Machine-learning estimates, not calculations

{"formula": "A-type lanthanum oxide", "case": "Ga–Mg complex (Ga_La–Mg_La)", "xc": "ML-predicted HSE06 hybrid DFT", "E_b for Ga_La^0 + Mg_La^+1 → (Ga_La-Mg_La)^+1 (energy cost of separating the pair) [eV]": 0.53}
{"formula": "cubic carbon", "sg": "Fd-3m", "case": "Ga–P complex (Ga_C–P_C)", "xc": "ML-predicted HSE06 hybrid DFT", "E_b for Ga_C^0 + P_C^+1 → (Ga_C-P_C)^+1 (energy cost of separating the pair) [eV]": -0.65}
{"formula": "indium phosphide", "case": "As–vacancy complex (As_In–V_In)", "xc": "surrogate HSE06 hybrid DFT", "E_b for As_In^+1 + V_In^-1 → (As_In-V_In)^0 (energy cost of separating the pair) [eV]": 1.37}
{"formula": "zinc-blende GaAs", "sg": "F-43m", "case": "In on Ga's site next to Si on As's site", "xc": "ML-HSE06 hybrid DFT", "E_b for E_F at midgap (energy cost of separating the pair) [eV]": -0.04}
{"formula": "monoclinic hafnium oxide", "case": "Cr–Cu complex (Cr_i–Cu_i)", "xc": "ML-HSE06 hybrid DFT", "E_b for Cr_i^0 + Cu_i^+1 → (Cr_i-Cu_i)^+1 (energy cost of separating the pair) [eV]": 0.53}
{"formula": "gallium nitride", "case": "Ge–K complex (Ge_Ga–K_Ga)", "xc": "surrogate HSE06 hybrid DFT", "E_b for Ge_Ga^+1 + K_Ga^0 → (Ge_Ga-K_Ga)^+1 (energy cost of separating the pair) [eV]": 0.43}
{"formula": "monoclinic ordered Hf0.5Zr0.5O2", "sg": "Pc", "case": "O–Te complex (O_Hf–Te_O), atomically ordered alloy", "xc": "surrogate HSE06 hybrid DFT", "E_b for O_Hf^0 + Te_O^+2 → (O_Hf-Te_O)^+2 (energy cost of separating the pair) [eV]": 3}
{"formula": "wurtzite ZnO", "sg": "P63mc", "case": "Lu on Zn's site next to interstitial Mn", "xc": "ML-predicted HSE06 hybrid DFT", "E_b for Lu_Zn^+1 + Mn_i^+3 → (Lu_Zn-Mn_i)^+4 (energy cost of separating the pair) [eV]": -1.47}
{"formula": "4H-silicon carbide", "sg": "P6_3mc", "case": "Ni–Zn complex (Ni_C–Zn_Si)", "xc": "ML-estimated HSE06 hybrid DFT", "E_b for neutral pair from neutral constituents (energy cost of separating the pair) [eV]": 3.68}
{"formula": "cubic boron arsenide", "sg": "F-43m", "case": "Mg–B complex (Mg_B–B_i)", "xc": "ML-predicted HSE06 hybrid DFT", "E_b for Mg_B^-1 + B_i^-1 → (Mg_B-B_i)^-2 (energy cost of separating the pair) [eV]": -0.17}
{"formula": "β-gallium oxide", "case": "Ag–Ge complex (Ag_Ga–Ge_Ga)", "xc": "ML-predicted HSE06 hybrid DFT", "E_b for Ag_Ga^+1 + Ge_Ga^+1 → (Ag_Ga-Ge_Ga)^+2 (energy cost of separating the pair) [eV]": -0.13}
{"formula": "zinc-blende SiGe", "sg": "F-43m", "case": "F on Si's site next to interstitial Na, an ordered alloy", "xc": "estimated HSE06 hybrid DFT", "E_b for F_Si^-1 + Na_i^+1 + 2 e⁻ → (F_Si-Na_i)^-2 (energy cost of separating the pair) [eV]": 1.33}
{"formula": "MgO", "sg": "Fm-3m", "case": "Na on Mg's site next to interstitial C", "xc": "ML-estimated HSE06 hybrid DFT", "E_b for Na_Mg^-1 + C_i^+4 → (Na_Mg-C_i)^+3 (energy cost of separating the pair) [eV]": 2.25}
{"formula": "2H-WSe2", "sg": "P63/mmc", "case": "Hf on W's site next to interstitial H", "xc": "surrogate HSE06 hybrid DFT", "E_b for Hf_W^-1 + H_i^+1 → (Hf_W-H_i)^0 (energy cost of separating the pair) [eV]": 0.73}
{"formula": "diamond cubic Si", "sg": "Fd-3m", "case": "O on Si's site next to interstitial Cu", "xc": "estimated HSE06 hybrid DFT", "E_b for O_Si^0 + Cu_i^+1 → (O_Si-Cu_i)^+1 (energy cost of separating the pair) [eV]": 1.06}
{"formula": "gallium phosphide", "case": "Cd–F complex (Cd_Ga–F_i)", "xc": "ML-predicted HSE06 hybrid DFT", "E_b for Cd_Ga^-1 + F_i^-1 → (Cd_Ga-F_i)^-2 (energy cost of separating the pair) [eV]": -0.26}
{"formula": "low quartz (silica)", "case": "Ge–Be complex (Ge_Si–Be_i)", "xc": "ML-estimated HSE06 hybrid DFT", "E_b for Ge_Si^0 + Be_i^+2 → (Ge_Si-Be_i)^+2 (energy cost of separating the pair) [eV]": 0.1}
{"formula": "monoclinic zirconia", "sg": "P2_1/c", "case": "complex of C incorporated on the Zr sublattice and vanadium at an interstitial site", "xc": "ML-estimated HSE06 hybrid DFT", "E_b for C_Zr^-2 + vanadium_i^-1 → (C_Zr-vanadium_i)^-3 (energy cost of separating the pair) [eV]": 3.15}
{"formula": "HfSiO4", "sg": "I41/amd", "case": "Cl on O's site next to Mg on Si's site", "xc": "ML-estimated HSE06 hybrid DFT", "E_b for Cl_O^+1 + Mg_Si^-2 → (Cl_O-Mg_Si)^-1 (energy cost of separating the pair) [eV]": 1.63}
{"formula": "c-indium oxide", "case": "S–Si complex (S_O–Si_In)", "xc": "estimated HSE06 hybrid DFT", "E_b for S_O^+4 + Si_In^+1 → (S_O-Si_In)^+5 (energy cost of separating the pair) [eV]": 0.49}
{"formula": "rhombohedral LaAlO3", "sg": "R-3c", "case": "B on Al's site next to Si on Al's site", "xc": "estimated HSE06 hybrid DFT", "E_b for B_Al^+1 + Si_Al^+1 → (B_Al-Si_Al)^+2 (energy cost of separating the pair) [eV]": 0.04}
{"formula": "bromellite (beryllium oxide)", "case": "Mg–Na complex (Mg_Be–Na_Be)", "xc": "ML-HSE06 hybrid DFT", "E_b for neutral pair from neutral constituents (energy cost of separating the pair) [eV]": 0.34}
{"formula": "anatase titanium dioxide", "sg": "I4_1/amd", "case": "Co–Co complex (Co_i–Co_i)", "xc": "surrogate HSE06 hybrid DFT", "E_b for Co_i^+1 + Co_i^+2 → (Co_i-Co_i)^+3 (energy cost of separating the pair) [eV]": -0.15}
{"formula": "2H-WS2", "sg": "P63/mmc", "case": "Al on W's site next to O on S's site", "xc": "ML-HSE06 hybrid DFT", "E_b for neutral pair from neutral constituents (energy cost of separating the pair) [eV]": 0.43}
{"formula": "aluminum nitride", "case": "vacancy–vacancy complex (V_Al–V_Al)", "xc": "ML-estimated HSE06 hybrid DFT", "E_b for neutral pair from neutral constituents (energy cost of separating the pair) [eV]": 0.84}
{"formula": "orthorhombic disilicon dinitride oxide", "sg": "Cmc2_1", "case": "Ga–Sn complex (Ga_N–Sn_Si)", "xc": "surrogate HSE06 hybrid DFT", "E_b for neutral pair from neutral constituents (energy cost of separating the pair) [eV]": 0.64}
{"formula": "cuprite cuprous oxide", "case": "Nb–Zr complex (Nb_Cu–Zr_Cu)", "xc": "ML-estimated HSE06 hybrid DFT", "E_b for Nb_Cu^0 + Zr_Cu^+1 → (Nb_Cu-Zr_Cu)^+1 (energy cost of separating the pair) [eV]": 0.58}
{"formula": "theta-alumina", "sg": "C2/m", "case": "S–vacancy complex (S_O–V_Al)", "xc": "estimated HSE06 hybrid DFT", "E_b for S_O^+2 + V_Al^0 → (S_O-V_Al)^+2 (energy cost of separating the pair) [eV]": 6.27}
{"formula": "cubic ceria", "case": "Sc–N complex (Sc_Ce–N_i)", "xc": "ML-estimated HSE06 hybrid DFT", "E_b for neutral pair from neutral constituents (energy cost of separating the pair) [eV]": 2.27}
{"formula": "cubic calcium fluoride", "sg": "Fm-3m", "case": "F–Nb complex (F_Ca–Nb_Ca)", "xc": "ML-predicted HSE06 hybrid DFT", "E_b for neutral pair from neutral constituents (energy cost of separating the pair) [eV]": 4.58}